C8H18S2Te [C2/c] / ML-r2SCAN + SOC / r2SCAN gap with the coupling: 2.9 eV
HgRbH3 [Pm-3m] / ML-r2SCAN + SOC / r2SCAN gap with the coupling: 1.2 eV
HgSbF6Cl [C2] / ML-r2SCAN + SOC / r2SCAN gap with the coupling: 2.7 eV
W4Ca3ZnBa8O24 [P-1] / ML-r2SCAN + SOC / r2SCAN gap with the coupling: 3.2 eV
Si12H9Cl2N5OZn2 [C2/c] / ML-r2SCAN + SOC / r2SCAN gap with the coupling: 2.5 eV
C3H9AlCl3P [P21/m] / ML-r2SCAN + SOC / r2SCAN gap with the coupling: 6.1 eV
InGa3B4O12 [P21/c] / ML-r2SCAN + SOC / r2SCAN gap with the coupling: 4.3 eV
HfYN4F7 [P-1] / ML-r2SCAN + SOC / r2SCAN gap with the coupling: 5.3 eV
C6H7NO2Se [Pc] / ML-r2SCAN + SOC / r2SCAN gap with the coupling: 3.1 eV
Si18H20N2S2 [P-1] / ML-r2SCAN + SOC / r2SCAN gap with the coupling: 2.0 eV
C8H8F2N2 [P21/c] / ML-r2SCAN + SOC / r2SCAN gap with the coupling: 4.2 eV
BiInPt2Ti2 [I-42d] / ML-r2SCAN + SOC / r2SCAN gap with the coupling: 0.7 eV